# Learned estimates of DFT results for materials that may not exist

Compound; Theory; Mass density [g cm⁻³]
amorphous Ga31Se43S26; an ML model of a learned potential; 4.0
amorphous As75Al25 oxynitride with 13% N; an ML model of a learned potential; 3.6